Output of a DFT surrogate:

At the ML-r2SCAN+rVV10 shifted to the HSE06 gap level, TiAs4Te7 in P-3m1 shows a birefringence at long wavelengths of 0.92.